Compound; Symmetry; Case; Method; Remark; Result
GaP/In0.0625Al0.9375P on AlP(001); -; -; ML-HSE06 + spin-orbit coupling; this method failed a lab check; electron barrier from the first layer into the second -0.5 eV
C12H32CaO19; C2; Al atom occupying a C lattice site (AlC); ML-r2SCAN with HSE06 band edges; further charges may be stable; transition level above valence band (0/-1) 3.3 eV
RbTe bilayer; -; -; ML-r2SCAN+rVV10; this method failed a lab check; work of separation 0.26 J/m²
a-Ti0.8Mg0.2O1.8 in contact with InAs; -; -; ML-r2SCAN with hybrid band edges; "a learned potential made the glass; this method failed a lab check"; electron barrier 2.1 eV
Co3S4 bilayer; -; -; ML-r2SCAN+rVV10; this method failed a lab check; work of separation 0.48 J/m²
Zn; Im-3m; iridium dissolved at low concentration; ML-DFT-r2SCAN; -; heat of solution from its element -0.6 eV
amorphous Te80Hf10Pb10 oxide; -; -; ML-r2SCAN+rVV10; a learned potential made the glass; Young's modulus 45 GPa
Bi2Te3; R-3c; -; ML-DFT-r2SCAN; -; electronic permittivity by r2SCAN 22
SrCaBiTaO6; R3; -; ML-DFT-r2SCAN; -; formation energy -2.8 eV per atom
non-crystalline Y0.24Ga0.22Te0.54; -; -; ML-r2SCAN+rVV10; a learned potential made the glass; density 5.4 g/cm³
(001)-oriented SnAs2O7 surface; C2; -; ML-r2SCAN+U; -; surface energy 1.1 J/m²
SrCu4O3; Pbcn; Sr-on-Cu antisite defect (SrCu), growth conditions most conducive to defect formation; ML-r2SCAN with HSE06 band edges; further charges may be stable; formation energy with Fermi level in mid gap 2.1 eV
WSi2N4 monolayer on a Cu(111) electrode; -; -; ML-r2SCAN+rVV10; -; unrelaxed work of separation 0.4 J/m²
Ti2RhPd2PtCu2; P-4m2; -; ML-DFT-r2SCAN; -; bulk modulus 200 GPa
CuSbOSe; Pmc21; -; ML-DFT-r2SCAN; -; predicted band gap 0.6 eV
Sc2W5O2; I4/mmm; (107) surface; ML-r2SCAN+rVV10; -; work function 4.0 eV
Mn4Ta2O9; P-3c1; (0001) surface, from the bulk band edges; ML-DFT-r2SCAN; -; ionization energy 4.4 eV
crystalline W3HfC4 on amorphous Al2O3 with 4.5 O/nm² between them; -; -; ML-DFT-r2SCAN; "a learned potential made the glass; this method failed a lab check"; effective work function 4.3 eV
Cu2MgGeSeS3; Pmn21; -; ML-DFT-HSE06; -; formation energy -0.7 eV per atom
amorphous Al58Mg30Nb12 oxide; -; -; ML-r2SCAN+rVV10; a learned potential made the glass; formation energy -3.1 eV/atom
amorphous As52Si8Se40; -; -; ML-DFT-HSE06; a learned potential made the glass; predicted gap without tail states 2.1 eV
(110)-oriented CoAl3 surface; P42/mnm; -; ML-RPBE; -; adsorption energy of Cl by RPBE -1.7 eV
non-crystalline Si0.37Al0.34Mg0.29O1.54; -; -; an ML model of a learned potential; -; density 2.6 g/cm³
Y2Ag3BiSe6; C2/m; Se-on-Bi antisite defect (SeBi); ML-DFT-HSE06; further charges may be stable; transition level above valence band (0/-1) 0.3 eV
BaYF5; P21/m; -; ML-DFT-r2SCAN; -; shear modulus 31 GPa
K2TiO2Se; Cmcm; -; ML-r2SCAN+rVV10; -; bulk modulus 45 GPa
double perovskite La2ZnPtO6; -; La-on-Pt antisite defect (LaPt); ML-r2SCAN with HSE06 band edges; further charges may be stable; transition level above valence band (0/-1) 0.4 eV
RbNa2AsSe4; P-421c; -; ML-r2SCAN+rVV10; -; hole mass 1.8 m_e
non-crystalline AlTeOxNy (Al:Te = 57:43, O:N = 73:27); -; -; ML-r2SCAN+rVV10; a learned potential made the glass; density 4.5 g/cm³
GdZr6TaO16; I-4m2; -; ML-DFT-r2SCAN; -; static dielectric constant 54
Pt3Ga3Si4; Im-3m; -; ML-DFT-r2SCAN; -; plasma frequency 3.6 eV
(0001)-oriented Rh3S4 surface; R-3m; -; ML-RPBE; -; adsorption energy of H by RPBE -0.1 eV